Estimates from a network trained on simulations for real and hypothetical materials (not first-principles results)

crystal & symmetry & system & method & work function Φ [eV] \\
\hline
tetragonal AsFe5Ir (112) surface & #123 & - & ML-DFT (r2SCAN) & 4.67 \\
Zr4CoRh & I422 & (101) surface & ML-DFT (r2SCAN) & 3.59 \\
tetragonal Ru5Sn3Ti (113) surface & #123 & - & ML-DFT (r2SCAN) & 4.49 \\
orthorhombic P3YZr2 (103) surface & #71 & - & ML-r2SCAN+rVV10 & 3.46 \\
orthorhombic CuLa4Ni3 (001) surface & #25 & - & ML-r2SCAN+rVV10 & 2.55 \\
tetragonal NiPtSi (101) surface & #129 & - & ML-DFT (r2SCAN) & 4.94 \\
PbTe2 & P6/mmm & (21-30) surface & ML-r2SCAN+rVV10 & 4.54 \\
hexagonal BaLaO2 (0001) surface & #187 & - & ML-DFT (r2SCAN) & 2.91 \\